Rough figures, taken from calculations and perturbed at random

| compound | space group | system | theory | remark | result |
|---|---|---|---|---|---|
| HfZrO4 | Pc | vacancy of O next to a vacancy of O, an ordered alloy | approximate HSE06 | - | complex binding energy for V_O^{0} + V_O^{0} → (V_O-V_O)^{0} (energy cost of separating the pair) -0.06 eV |
| m-zirconium(IV) oxide | - | complex of substitutional Cl on the O site and substitutional Ta on the Zr site | approximate HSE06 | the host may rearrange around Cl_O(+3) | complex binding energy for Fermi level at the host's own trapped hole's level (energy cost of separating the pair) -0.57 eV |